crystal; theory; remark; result
Cd0.6875Mg0.3125Se/AlSb0.375As0.625 heterostructure on a (110) InP substrate; ML-HSE06 with spin–orbit coupling; this method failed a lab check; valence-band offset (Mg0.3125Cd0.6875Se minus AlAs0.625Sb0.375) -1.2 eV
Sn0.03125Ge0.96875/GaAs0.25P0.5Sb0.25 heterostructure on a (001) GaAs substrate; ML-HSE06 with spin–orbit coupling; this method failed a lab check; valence-band offset (Ge0.96875Sn0.03125 minus GaAs0.25P0.5Sb0.25) 0.5 eV